Machine-learning estimates, not calculations

Task: estimate the ML-predicted HSE06 result for Ca at a Hf site next to a Cr atom at an interstitial site in monoclinic HfO2 in P21/c.
Answer: defect-pair binding energy for Ca_Hf(-2) + Cr_i(-1) → Ca_Hf–Cr_i(-3) -0.11 eV

Task: estimate the estimated HSE06 result for the V_Ga-C_i complex in wurtzite GaN.
Answer: binding energy (positive if they attract) (v_Ga(-2) + C_i(+1) → v_Ga–C_i(-1)) 5.12 eV

Task: estimate the ML-predicted HSE06 result for In on Si's site next to Pd on Si's site in silicon (remark: shallow levels aren't counted).
Answer: transition level above valence band (+1/0) 0.45 eV

Q: What does ML-estimated HSE06 give for C on Al's site next to Y on Al's site in wurtzite AlN?
A: The pair binding energy (C_Al(-3) + Y_Al(0) → C_Al–Y_Al(-3)) is 1.04 eV.

Q: What does ML-HSE06 give for substitutional S on the Si sublattice next to interstitial Li in 4H-SiC in P63mc?
A: The energy gain upon S_Si(0) + Li_i(-1) → S_Si–Li_i(-1) is 1.35 eV.

Task: estimate the surrogate HSE06 result for a single Cl interstitial and the Al-on-Zr substitution on neighbouring sites in monoclinic ZrO2.
Answer: pair binding energy (Al_Zr(-1) + Cl_i(-1) → Al_Zr–Cl_i(-2)) 0.57 eV

Q: What does surrogate HSE06 give for Ge on the Ga sublattice as a nearest neighbour of substitutional Te on the O site in β-Ga2O3 (remark: shallow levels aren't counted)?
A: The transition level above valence band (+3/+1) is 1.16 eV.

Q: What does ML-HSE06 give for In at a site normally held by Ga immediately neighbouring the Li_Ga substitutional defect in zinc-blende GaAs?
A: The binding energy of the neutral pair is 0.05 eV.

Task: estimate the surrogate HSE06 result for a vacant O site and one Ba atom in place of a host Hf atom side by side in HfZrO4 in Pc (an ordered alloy) (remark: shallow levels aren't counted).
Answer: location of ε(-1/-2) above the valence band edge 4.84 eV

Q: What does ML-predicted r2SCAN give for interstitial P in the +1 charge state in Al2O3 (corundum)?
A: The migration barrier is 1.94 eV.

Q: What does estimated HSE06 give for substitutional Sn on the Ga site in the first coordination shell of Si at a site normally held by O in InGaZnO4 in P2/m (an ordered alloy) (remark: shallow levels aren't counted)?
A: The +1/0 charge-state transition energy above the VBM is 2 eV.

Task: estimate the estimated HSE06 result for the V_Ge-Cu_i pair in SiGe, ordered as zinc blende (the real alloy is random) (remark: shallow levels aren't counted).
Answer: transition level for 0/-1 relative to the VBM 0.37 eV

Task: estimate the ML-predicted HSE06 result for rhenium replacing an aluminum atom next to zirconium replacing a lanthanum atom in rhombohedral LaAlO3 (remark: shallow levels aren't counted).
Answer: energy of the +4/+3 transition above the valence band top 2.14 eV

Q: What does ML-predicted HSE06 give for the K_Hf-Mo_Si complex in hafnon (HfSiO4)?
A: The binding energy (positive if they attract) (K_Hf(-3) + Mo_Si(-1) → K_Hf–Mo_Si(-4)) is -0.64 eV.

Q: What does ML-estimated HSE06 give for one Cu atom in an interstitial position as a nearest neighbour of the Mg-on-Si substitution in α-quartz SiO2?
A: The binding energy associated with Mg_Si(-1) + Cu_i(+1) → Mg_Si–Cu_i(0) is 2.7 eV.

Task: estimate the ML-r2SCAN result for Zr_i [+4] in zinc-blende ZnSe.
Answer: kinetic barrier to long-range diffusion 1.75 eV

Task: estimate the ML-HSE06 result for La at a site normally held by Ge with the Ge vacancy as its nearest neighbour in quartz-type GeO2.
Answer: binding energy at E_F = mid-gap 2.75 eV

Task: estimate the ML-predicted HSE06 result for the Al_Ge-C_i complex in germanium.
Answer: binding energy (positive if they attract) (Al_Ge(-1) + C_i(0) → Al_Ge–C_i(-1)) 0.61 eV

Task: estimate the ML-predicted HSE06 result for a nearest-neighbor pair of barium substituting for tungsten and substitutional aluminum on the tungsten sublattice in bulk 2H-WS2 (remark: shallow levels aren't counted).
Answer: 0/-1 thermodynamic level below the CBM 1.31 eV